ML-r²SCAN predicts that the PdRu/a-SiO2 interface (remark: a learned potential made the glass) has a work per unit area to separate the interface without relaxation of 0.38 J/m2.